Estimates, from a fitted model

# ML-estimated Debye temperature Θ_D [K]; ML-estimated thermal conductivity [W/(m K)]; ML-estimated bulk modulus [gigapascals]; ML-estimated enthalpy of formation [eV/atom]; ML-estimated temperature of fusion [K]
Mg32O64V17: 655 5.4 151 -2.87 2100
MgP6: 442 5.2 54 -0.28 1100
TePtSe: 212 5.2 61 -0.31 1300
ZnH₆C₃N₄O₄: 318 1.5 18.5 -0.65 500
Lu₀.₈₂Sc₀.₁₈MnSi: 356 3.2 112 -0.63 1700
Zn₀.₀₉Cd₀.₉₁Te: 164 2.7 41.9 -0.51 1300
Nb₀.₁₄W₀.₈₆: 370 120 288 -0.05 3200
Cr₀.₁₂₁₅Pr₀.₉₈Sb₀.₆₈₈₅Te₁.₂₁: 211 5.6 61 -1.32 1700
Sr₂CuTe₀.₁₇W₀.₈₃O₆: 367 2.4 138 -2.47 1900
BiFeCdO₄: 313 2.7 94 -1.43 1400
NdB₂Ni₂: 384 19 141 -0.51 1700
orthorhombic TaMnSi (No. 46): 425 6.1 203 -0.52 2200
Ru₂RbP₂: 268 15 51 -0.69 1500
Mo₉Cu₂S₁₁: 300 2.5 95 -0.68 1500
Ga₀.₈La₀.₂: 301 24 75 -0.52 1200
In2S: 191 3.0 35.4 -0.41 770
HgTeCl₃: 127 0.44 17.7 -0.65 500
Ni₃Sc₄K₅F₂₃: 411 2.2 57 -3.41 1300
Bi₀.₁₄PdPb₁.₈₆: 158 14 75 -0.26 770
Sn₂LiAs₂: 230 6.4 46.2 -0.30 900
VSbO₆Cl₂: 231 2.4 19.0 -1.34 560
hexagonal Ta₁.₄Mn₁.₆ (No. 194): 361 15 192 -0.16 2100
ZnSn: 204 64 54 -0.02 460
SrP₀.₉Si₀.₁Pt: 252 5.6 100 -1.14 1700
TiGe₃: 421 29 113 -0.34 1200
tetragonal LaGe₃Pd (No. 107): 283 25 95 -0.73 1400
CuSe₁.₉₉S₀.₀₁: 251 20 76 -0.13 910
CoBr2O6: 246 2.5 23.9 -0.27 580
TbLi2Si2: 444 22 63 -0.56 1500
CoTeS₃: 308 2.9 54 -0.29 940
Ir₃Ga₂Y: 335 15 194 -0.66 2100
Ir₃Zr₂Sb₂: 252 3.8 178 -0.81 2000